{"formula": "amorphous Zr19Te49Se32", "xc": "ML-r2SCAN+rVV10", "remark": "a learned potential made the glass", "formation energy [eV/atom]": -0.44}
{"formula": "MgS0.8125Se0.1875/Ge heterojunction (substrate: GaAs(110))", "xc": "ML-HSE06 with spin–orbit coupling", "remark": "this method failed a lab check", "hole barrier from the first layer into the second [eV]": -2.49}
{"formula": "amorphous Mg41Se45Te14", "xc": "ML-r2SCAN+rVV10", "remark": "a learned potential made the glass", "Young's modulus [GPa]": 39.0}
{"formula": "VTe2I2 bilayer", "xc": "ML-r2SCAN+rVV10", "remark": "this method failed a lab check", "work of separation [J/m²]": 0.236}
{"formula": "LaSbH5", "sg": "Pna2_1", "xc": "ML-DFT (r2SCAN)", "hole mass [m_e]": 0.86}
{"formula": "Ba3NaLiH8", "sg": "Cmce", "xc": "ML-DFT (r2SCAN)", "mean electron mass [m_e]": 0.81}
{"formula": "BaRuF6", "sg": "P-1", "xc": "ML-DFT (r2SCAN)", "remark": "without LO-TO splitting", "top optical phonon [cm-1]": 614}
{"formula": "Ca2BN2H", "sg": "P2_1/m", "case": "N(B) center", "xc": "ML-r2SCAN with HSE06 band edges", "remark": "further charges may be stable", "transition level above valence band (0/-1) [eV]": 3.19}